Approximate values: calculated results with some random noise added.

Method: approximate PBE0; property: transition level above valence band (0/-2); structure: the O–La complex (O_F–La_Ca) in cubic CaF2 (remark: the host may rearrange around La_Ca–O_F(-2)); value: 9.31 eV.
In this work, the segregation energy (from the interior of Ge) for Mg_Ge or Mg_Si at the Ge/Si(110) interface (1.59×10¹⁴ per cm²) at the approximate HSE06 hybrid DFT level is about 0.11 eV.
The binding energy (positive if they attract) (Ga_Al(0) + Mg_Al(0) → Ga_Al–Mg_Al(0)) obtained with approximate HSE06 hybrid DFT for the Mg–Ga complex (Mg_Al–Ga_Al) in theta-Al2O3 (C2/m, #12) is about -0.29 eV.
For the Si–Ca complex (Si_Al–Ca_Al) in alpha-Al2O3 (R-3c, #167) (remark: some electrons of Ca_Al–Si_Al(-4) may be the host's own; the host may rearrange around Ca_Al–Si_Al(-4)), approximate HSE06 hybrid DFT gives the metastable transition level below conduction band (-3/-4) as about 0.72 eV.
The approximate r2SCAN meta-GGA value of the top of the highest hop in which the guest moves for vacancy-mediated Se diffusion on the S sublattice in WS2 (P6_3/mmc, #194, bulk 2H, q=0) (remark: At the highest saddle the closed shell isn't the lowest electronic state; If the spin changes on the way, to 2 unpaired electrons, the barrier in r2SCAN could be as low as 3.18 eV; If the spin changes on the way, to 2 unpaired electrons, the barrier in HSE06 could be as low as 3.23 eV) is 3.09 eV.
Approximate HSE06 hybrid DFT predicts the transition level above valence band (-1/-2) for the Y–La complex (Y_Al–La_Al) in α-Al2O3 (R-3c, #167) (remark: some electrons of La_Al–Y_Al(-2) may be the host's own) to be about 7.53 eV.
Next is Mg on Hf's site next to interstitial H in HfO2 (Pca21) (remark: the host may rearrange around Mg_Hf–H_i(+2); a lower state of Mg_Hf–H_i(+2) may be missing; the host may rearrange around Mg_Hf–H_i(+1)), where approximate HSE06 hybrid DFT puts the transition level above valence band (+2/+1) at 0.38 eV.
Result for Na_i migration in HfSiO4 (I4_1/amd, #141, zircon-type, q=+1), approximate r2SCAN meta-GGA level, upper bound on the migration barrier (in all three dimensions): 2.19 eV.
For N on O's site next to a vacancy of O in hexagonal La2O3 (P-3m1) (remark: the host may rearrange around N_O–v_O(+8); N_O–v_O(+8) may not be converged; N_O(+6) may not be converged; a level of N_O–v_O may be missing), the approximate PBE0 binding energy (positive if they attract) (N_O(+6) + v_O(+2) → N_O–v_O(+8)) is -0.8 eV.
We report the approximate r2SCAN meta-GGA segregation energy (from the interior of Si0.5Ge0.5) for Pb incorporated on Ge or Si sites at the boundary between the Si0.5Ge0.5 layer and the underlying Si(001) (1.69×10¹⁴ per cm²) (remark: the alloy is an ordered stand-in) as about -0.1 eV.
Note on the vacancy–Be complex (Va_As–Be_Al) in zinc-blende AlAs (F-43m, #216): metastable transition level above valence band (+2/+1) with approximate r2SCAN meta-GGA is about 0.60 eV.
As for the Mg–B complex (Mg_Si–B_Si) in β-Si3N4, the metastable transition level above valence band (0/-1) with approximate HSE06 hybrid DFT comes out at 1.45 eV.
In the case of vacancy-mediated W diffusion on the Ti sublattice in Ti (P6_3/mmc, #194, hcp), the vacancy formation energy from approximate r2SCAN meta-GGA is about 2.16 eV.
The short answer is that the approximate r2SCAN meta-GGA unrelaxed work of separation for the interface between crystalline Ir3Mo and a-HfO2, with 4.5 interfacial O atoms per nm² (remark: a learned potential made the glass) is 2.1 J/m².
If you need the top of the highest hop in which the guest moves for vacancy-mediated Se diffusion on the Te sublattice in ZnTe (F-43m, #216, zinc-blende, q=+2), approximate r2SCAN meta-GGA gives about 1.45 eV.
Applied to Ti3Pd5 on GaN(10-10) (remark: this method failed its lab check), approximate r2SCAN with HSE06 band edges gives the electron barrier as about 0.4 eV.
In approximate HSE06 hybrid DFT, the metastable transition level below conduction band (0/-1) associated with the Si–Si complex (Si_B–Si_B) in hexagonal BN is 0.72 eV.
